Estimated by a model fitted to DFT

{"formula": "cubic ScB12(110) with a bcc Na(110) overlayer", "xc": "surrogate r2SCAN+rVV10", "work of separation [J/m²]": 1.7}
{"formula": "Pm-3m Ti3InN(110) on Pnma SrHfO3(001)", "xc": "surrogate r2SCAN+rVV10", "remark": "this method failed a lab check: work of separation", "work of separation [J/m²]": 2.6}
{"formula": "cubic SrN2O6(111) with a rhombohedral Y2C(0001) overlayer", "xc": "surrogate r2SCAN+rVV10", "remark": "this method failed a lab check: work of separation", "work of separation [J/m²]": 4}
{"formula": "Ni(001)/baddeleyite-structured HfO2(111) interface", "xc": "surrogate r2SCAN+rVV10", "remark": "this method failed a lab check: a work of adhesion's change between two substrates", "work of separation [J/m²]": 1.7}
{"formula": "Tl(0001)/Si-terminated Ti3SiC2(0001) interface", "xc": "surrogate r2SCAN+rVV10", "remark": "this method has passed no lab check, and failed one on pairs that react", "work of separation [J/m²]": 1.3}
{"formula": "trigonal Ag2BaS2(0001) with a rhombohedral Bi(01-12) overlayer", "xc": "surrogate r2SCAN+rVV10", "remark": "this method failed a lab check: work of separation", "work of separation [J/m²]": 0.6}
{"formula": "rhombohedral CdCl2(0001) with a cubic ScS(100) overlayer", "xc": "surrogate r2SCAN+rVV10", "remark": "this method failed a lab check: work of separation", "work of separation [J/m²]": 0.4}
{"formula": "fcc Pt(100) with a hexagonal Re(10-10) overlayer", "xc": "surrogate r2SCAN+rVV10", "work of separation [J/m²]": 5.7}